Rough figures, taken from calculations and perturbed at random

Task: estimate the approximate DFT-r2SCAN result for migration of the S_O–V_O pair in monoclinic HfO2 (P2_1/c, #14) (+2 charge state).
Answer: (1 0 0) in-plane migration barrier 2.81 eV

Task: estimate the approximate DFT-r2SCAN result for migration of the vanadium interstitial in MgO (+3 charge state, unpaired electrons: 2) (remark: In r2SCAN a form with the displaced host atom further from the guest, or the host further rearranged, lies up to 0.7 eV below the lowest compact form).
Answer: migration barrier for 3D percolation 0.83 eV

Q: What does approximate DFT-r2SCAN give for Fe migration by the interstitial mechanism in Si3N4 (P63/m) (β-phase, charge +1, unpaired electrons: 3)?
A: The Em along [0 0 1] is 0.79 eV.

Q: What does approximate DFT-r2SCAN give for migration of the In_Ni–V_Ni pair in fluorite-type NiSi2 (Fm-3m, #225) (remark: In r2SCAN the search met a form with two or more host atoms on other elements' sites, 3.3 eV under the path's top)?
A: The migration barrier for 3D percolation is 3.67 eV.

Q: What does approximate DFT-HSE06 give for B migration by the interstitial mechanism in La2O3 (P-3m1) (hexagonal, charge -1, unpaired electrons: 2) (remark: If the spin changes on the way, to 0 unpaired electrons, the barrier in r2SCAN could be as low as 1.32 eV; If the spin changes on the way, to 0 unpaired electrons, the barrier in HSE06 could be as low as 1.39 eV)?
A: The (0 0 1) in-plane migration barrier is 2.69 eV.

Q: What does approximate DFT-r2SCAN give for migration of the potassium interstitial in zinc blende ZnS (F-43m, #216) (+1 charge state) (remark: The lowest form's or the saddle's largest moves, in the smaller cell and then in HSE06, add up to over 0.8 Å, so HSE06's value is less sure)?
A: The migration barrier for 3D percolation is 0.46 eV.

Q: What does approximate DFT-r2SCAN give for migration of the Ga_Ti–V_Ti pair in hcp Ti (P6_3/mmc, #194)?
A: The (0 0 1) in-plane migration barrier is 0.37 eV.

Q: What does approximate DFT-r2SCAN give for migration of the copper interstitial in rutile SnO2 (P4_2/mnm, #136) (+2 charge state, unpaired electrons: 1)?
A: The Em along [0 0 1] is 0.5 eV.

Task: estimate the approximate DFT-r2SCAN result for migration of the Sb_Si–V_Si pair in 4H-SiC (P6_3mc, #186) (-2 charge state, unpaired electrons: 1).
Answer: migration barrier at least along [1 2 0] 3.43 eV